These calculated values have been blurred a little, so none is exact.

The Eb for neutral pair from neutral constituents (> 0 is attractive) obtained with approximate HSE06 for a V(In)-O(P) pair in indium monophosphide (InP) (remark: O_P–v_In can rearrange into a lower defect; v_In(0) can rearrange into a lower defect; the host may rearrange around v_In(0); v_In can rearrange into a lower defect) is about 1.36 eV.
For the interface of ZnSe with AlGaAs (Al content 43.75%) grown on GaAs(110), the approximate HSE06+SOC valence band offset Ev(ZnSe) − Ev(Al₀.₄₃₇₅Ga₀.₅₆₂₅As) is about -0.79 eV.
The approximate HSE06 data give the barrier to long-range migration in three dimensions for Nᵢ migration in calcium difluoride (CaF₂) (#225, fluorite-type, -1 charge state, unpaired electrons: 2) as about 0.60 eV.
Modelling an Oᵢ-Hᵢ pair in α-aluminum(III) oxide (remark: the host may rearrange around H_i–O_i(+3)) with approximate PBE0, one finds that the trap level Et − Ev (3+/2+) is 0.35 eV.
What does approximate HSE06 give for the E_seg (from bulk Ge) of Bi replacing Ge or Si at the interface between Ge and the Si(111) substrate (1.95×10¹⁴ per cm²)? -0.20 eV.
